According to ML-r2SCAN+rVV10, amorphous Al2O3-SnO2-GeO2-In2O3 (29.3 mol% Al2O3, 26.7 mol% GeO2 and 4 mol% In2O3, balance SnO2) (remark: a learned potential made the glass) has an E-modulus of 129 GPa.
At the ML-r2SCAN+rVV10 level, a-Ga17W6Ge18Se59 (remark: a learned potential made the glass) shows an E-modulus of 28.8 GPa.
At the ML-r2SCAN+rVV10 level, a-(SiO2)0.725(B2O3)0.099(GeO2)0.176 (remark: a learned potential made the glass) shows an E-modulus of 52.8 GPa.
According to ML-r2SCAN+rVV10, a-Ga19Ge16Se65 (remark: a learned potential made the glass) has an E-modulus of 23.0 GPa.